| Formula | Symmetry | System | Theory | Formation energy [eV] |
|---|---|---|---|---|
| ZrPdSi2 | Pnma | neutral palladium vacancy defect (v(Pd)), Pd-rich | ML-r2SCAN meta-GGA | 2.18 |
| Sb4GeS7 | P-3m1 | neutral sulfur vacancy defect (v(S)), S-rich | ML-r²SCAN+rVV10 | 1.31 |